Output of a DFT surrogate for real and hypothetical materials (not first-principles results).

With ML-r²SCAN+U, we obtain for the (010) surface of Mg2CrTaO6 (P21/c) (from the bulk band edges) an E_vac − E_VBM of 6.36 eV. Calculations on the (010) surface of AlGeO4 (C2/m) with ML-r²SCAN yield an E_vac − E_VBM of 7.07 eV. With ML-DD-RSH-CAM with spin-orbit coupling, we obtain for pyrochlore Hg₂Nb₂O₇ an estimated band gap of 2.46 eV. Calculations on TbCeAsTe (Pnma) with ML-r²SCAN+rVV10 yield an intraband plasma frequency of 2.18 eV. Calculations on Ca₅Mn₆Pd₃Pt₄ (C2/m) with ML-r²SCAN yield an elastic shear modulus of 37.9 GPa. Calculations on the LaSe(100) (Fm3̄m)/SrTa₂O₆(100) (Pnma) interface with ML-r²SCAN+rVV10 with HSE06 band edges (remark: this method failed a lab check) yield an electron injection barrier of 0.05 eV. Calculations on amorphous SiO2/HfO2 with an oxide layer of 50% La and 50% Eu with ML-r²SCAN (remark: a learned potential made the glass; this method failed a lab check; the HfO2 is largely crystalline) yield a threshold voltage shift of -0.540 V. Calculations on BaSi₂O₅ (Pnma) with ML-r²SCAN+rVV10 yield a ΔH_f of -3.21 eV atom⁻¹. Calculations on the Sc₂C(0001) (P3̄m1)/MgF₂(100) (P4₂/mnm) interface with ML-r²SCAN+rVV10 with HSE06 band edges (remark: this method failed a lab check) yield an electron injection barrier of 1.81 eV. Calculations on Rb₂TiF₆ (P6₃mc) with ML-HSE06 yield an estimated band gap of 7.17 eV. With ML-HSE06, we obtain for ZnRu2Te5 (Imm2) an estimated band gap of 0.81 eV. Calculations on Cr₃PO₂ (C2/c) with ML-r²SCAN yield an electrical resistivity at 300 K of 75 micro-ohm cm. Calculations on Pnma InSbS3(001) on Pbam Bi2Al4O9(010) with ML-r²SCAN+rVV10 with HSE06 band edges yield a valence band lineup (InSbS₃ measured from Bi₂Al₄O₉) of 0.51 eV. Calculations on a S monovacancy (VS) in Ag₂WS₄ (I4̄2m) with ML-DD-RSH-CAM (remark: further charges may be stable) yield an E(+1/0) - E_VBM of 0.23 eV. Calculations on melt-quenched amorphous Fe–Co–Si–B (54 at.% Fe, 7 at.% Co, 15 at.% Si and 24 at.% B) with ML-r²SCAN (remark: a learned potential made the glass) yield a density ρ of 6.76 g/cm3. With an ML model of a dielectric-dependent hybrid with spin–orbit coupling, we obtain for β-Al0.75In0.25GaO3/β-Al0.5In0.5GaO3 on β-Al0.25In0.5Ga1.25O3(−201) (remark: this method failed a lab check) a valence band lineup (β-Al₀.₇₅In₀.₂₅GaO₃ measured from β-Al₀.₅In₀.₅GaO₃) of -0.25 eV. With ML-r²SCAN with HSE06's shift, we obtain for glassy Ge–Sb–Te–Se (22 at.% Ge, 22 at.% Sb, 21 at.% Te and 35 at.% Se) (remark: a learned potential made the glass; this method failed a lab check) an estimated E_g (Tauc) of 0.85 eV. Calculations on Nb3Hf on amorphous Al2O3 with ML-r²SCAN (remark: a learned potential made the glass) yield an unrelaxed W_ad of 3.20 J m⁻². Calculations on SnSe(010) (Cmcm)/FeP₂(010) (Pnnm) with ML-r²SCAN+rVV10 (remark: this method failed a lab check) yield an interface separation energy of 0.65 J m⁻². Calculations on a (112)-oriented surface of La₅AgS₄ (P4/mmm) with ML-r²SCAN+rVV10 yield a vacuum work function of 2.39 eV. Calculations on RuAl(110) on a Ta₂O₅(100) (B-type pentoxide type) substrate with ML-r²SCAN+rVV10 with HSE06 band edges yield an electron injection barrier of 1.03 eV. Calculations on CsK₂CoS₃ (C2/m) with ML-r²SCAN yield an effective mass of holes of 7.2 mₑ. Calculations on the PrH₂(110) (Fm3̄m)/HfO₂(101̄) (P2₁/c) interface with ML-r²SCAN+rVV10 with HSE06 band edges (remark: this method failed a lab check; 4f levels left out) yield an electron injection barrier of 1.07 eV. Calculations on Ca0.5Pb0.5SnO3/Ba0.5Pb0.5TiO3 on NdScO3(001) with an ML model of a dielectric-dependent hybrid with spin–orbit coupling (remark: this method failed a lab check) yield a valence band lineup (Ca₀.₅Pb₀.₅SnO₃ measured from Ba₀.₅Pb₀.₅TiO₃) of -0.17 eV.